Properties predicted by machine learning for possibly hypothetical materials (not calculations)

* tetragonal Ti₄CuZn in No. 123: ML-r²SCAN T_vis of a 10 nm film 18 %
* orthorhombic Ta₃Al in No. 63: ML-r²SCAN T_vis of a 10 nm film 19 %
* orthorhombic MoRh₆Mg₅ in No. 65: ML-r²SCAN T_vis of a 10 nm film 18 %
* orthorhombic Cu₈AuGe₂ in No. 71: ML-r²SCAN T_vis of a 10 nm film 35 %
* orthorhombic Mn₆In₉Co₃Ir₂ in No. 21: ML-r²SCAN T_vis of a 10 nm film 25 %
* orthorhombic Ca₂PtZnAl₄ in No. 38: ML-r²SCAN T_vis of a 10 nm film 25 %
* Ca5PtZn2 in Pbam: ML-r²SCAN T_vis of a 10 nm film 46 %
* tetragonal LaCo₂AuN in No. 123: ML-r²SCAN T_vis of a 10 nm film 26 %
* orthorhombic ZrTe₅PdRu in No. 35: ML-r²SCAN T_vis of a 10 nm film 29 %
* monoclinic Y₂HfNaAs₄ in No. 10: ML-r²SCAN T_vis of a 10 nm film 45 %
* orthorhombic Ca₃Zn₂Co₁₂Cu₂Pt₂ in No. 71: ML-r²SCAN T_vis of a 10 nm film 25 %
* monoclinic Zn₄₀AgAu₇ in No. 12: ML-r²SCAN T_vis of a 10 nm film 14 %
* tetragonal Zr₂Ag₅Te₂P in No. 127: ML-r²SCAN T_vis of a 10 nm film 26 %
* cubic Ca₂ZnIn in No. 225: ML-r²SCAN T_vis of a 10 nm film 31 %
* monoclinic Zn₁₀Sn₅Au₆ in No. 12: ML-r²SCAN T_vis of a 10 nm film 17 %
* tetragonal Ti₂CrRh in No. 123: ML-r²SCAN T_vis of a 10 nm film 17 %
* tetragonal Y₂Mg₃Ga₁₄ in No. 123: ML-r²SCAN T_vis of a 10 nm film 12 %
* orthorhombic Ti₄ZnB₆ in No. 65: ML-r²SCAN T_vis of a 10 nm film 24 %
* hexagonal Er₂Pt₁₂Sb₇ in No. 174: ML-r²SCAN T_vis of a 10 nm film 27 %
* tetragonal Ir₂TiGa in No. 123: ML-r²SCAN T_vis of a 10 nm film 21 %
* monoclinic Ca₆Ga₂Cu₆GeO₃ in No. 6: ML-r²SCAN T_vis of a 10 nm film 40 %
* monoclinic Zr₅Al₁₂Ni₃Ir₁₀ in No. 10: ML-r²SCAN T_vis of a 10 nm film 25 %
* orthorhombic AuPtZn₂ in No. 63: ML-r²SCAN T_vis of a 10 nm film 36 %
* tetragonal Ta₂PtRh in No. 123: ML-r²SCAN T_vis of a 10 nm film 15 %